Machine-learning estimates (not first-principles results)

Compound, Symmetry, Method, Reflectivity at 633 nm [%]
SrGa3GeIr6Au3, R3m, ML-DFT-r2SCAN, 57
MnNiPd, Imm2, ML-DFT-r2SCAN, 58